Output of a DFT surrogate.

- TbZn3P3 (space group P63/mmc): ML-r2SCAN meta-GGA ab-plane hole mass 0.37 m_e
- K3LiMn2O8 (space group P-3m1): ML-r²SCAN+U ab-plane hole mass 4.8 m_e
- TlGdSnCl6 (space group P312): ML-r²SCAN+rVV10 ab-plane hole mass 1.99 m_e
- TaON (space group I41md): ML-r2SCAN meta-GGA ab-plane hole mass 1.04 m_e